{"compound": "La5Al", "space_group": "Cmmm, no. 65", "method": "ML-r²SCAN", "estimated energy band gap [eV]": 0.00}
{"compound": "Nb4ZnIn3Fe3N5", "space_group": "P-4m2", "method": "ML-r2SCAN+rVV10", "estimated energy band gap [eV]": 0.00}
{"compound": "Y3Ir2PtSn3", "space_group": "P-62m", "method": "ML-r²SCAN", "estimated energy band gap [eV]": 0.00}
{"compound": "Cu4Ge2SbTe5", "space_group": "C2/m", "method": "ML-r2SCAN+rVV10", "estimated energy band gap [eV]": 0.00}
{"compound": "CrFe2Co2Te12Rh", "space_group": "P-1, no. 2", "method": "ML-r²SCAN", "estimated energy band gap [eV]": 0.00}
{"compound": "Mo3Al", "space_group": "Pm-3n, no. 223", "method": "ML-r²SCAN", "estimated energy band gap [eV]": 0.00}
{"compound": "Ti5VSi2", "space_group": "P-4m2, no. 115", "method": "ML-r²SCAN", "estimated energy band gap [eV]": 0.00}
{"compound": "Zr3NbC", "space_group": "C2/m", "method": "ML-r²SCAN", "estimated energy band gap [eV]": 0.00}
{"compound": "Ni2RuInC", "space_group": "P4/mmm, no. 123", "method": "ML-r²SCAN", "estimated energy band gap [eV]": 0.00}
{"compound": "Ga2IrO5", "space_group": "P21212, no. 18", "method": "ML-r²SCAN", "estimated energy band gap [eV]": 0.13}
{"compound": "Mg3Pd2Cr9", "space_group": "Immm", "method": "ML-r²SCAN", "estimated energy band gap [eV]": 0.00}
{"compound": "CsCu3Zn2V2O10I", "space_group": "C2, no. 5", "method": "ML-r2SCAN+U", "estimated energy band gap [eV]": 1.18}